Crystal, Space group, Theory, Interband contribution to ε2 at 0.75 eV
tetragonal Y2Ag4Zn3Al, P-4m2, ML-r²SCAN, 51
tetragonal Zr4PtCu, P4/mmm, ML-r²SCAN, 55
CrW3Ni4, Pmm2, ML-r²SCAN, 55
tetragonal U2CoAgC, P4/mmm, ML-r²SCAN, 44
hexagonal FeNi6Ge, P-6m2, ML-r²SCAN, 58
cubic Ta3In3Ni4Rh5W, F-43m, ML-r²SCAN, 38
cubic Ba4ScCo, F-43m, ML-r²SCAN, 39
trigonal Zr15Zn9Si2B, P-3m1, ML-r²SCAN, 45
monoclinic La2Co2Rh3B4, Pm, ML-r²SCAN, 30
monoclinic Y8InPS5, P2/m, ML-r²SCAN, 29
trigonal TiZr6Al, P-3m1, ML-r²SCAN, 69
La2AlZnGa2Pd4, P3m1, ML-r²SCAN, 50
In2RhPdAl4, Amm2, ML-r²SCAN, 38
monoclinic YMg3Ga3Ru2, Cm, ML-r²SCAN, 44
orthorhombic LaYAu3, Cmcm, ML-r²SCAN, 54
orthorhombic Pd3Pt4P4, Immm, ML-r²SCAN, 35
hexagonal ScPd2Ga, P63/mmc, ML-r²SCAN, 38
Ba2Ca2MgGaPd2, Amm2, ML-r²SCAN, 42
Zr6YZn, R-3, ML-r²SCAN, 68
Sc10Ga8CoNi3, P4/mmm, ML-r²SCAN, 36
orthorhombic Ba3Au2Li9, Immm, ML-r²SCAN, 44
hexagonal Cr2Au3Ga6, P-62m, ML-r²SCAN, 56
monoclinic La3Y9Zr4Si8, Pm, ML-r²SCAN, 30
orthorhombic La2Mg2InAgSn5Rh4, Pmm2, ML-r²SCAN, 36
triclinic Sc16V4Ge2P9S8, P-1, ML-r²SCAN, 17
rhombohedral La2Mg4NiGe2Pd7, R-3, ML-r²SCAN, 54
monoclinic Sc6SbAs3P2, C2/m, ML-r²SCAN, 4.3
orthorhombic Mg8Ir2Sn, Immm, ML-r²SCAN, 47
monoclinic Sm4Bi2SbN2, C2/m, ML-r2SCAN+rVV10, 6
Cu6SnTe, P4/mbm, ML-r²SCAN, 36
Ba2ScGeO6, Fm-3m, ML-r²SCAN, 2.6
tetragonal Zr5CoZn4, P4/mmm, ML-r²SCAN, 36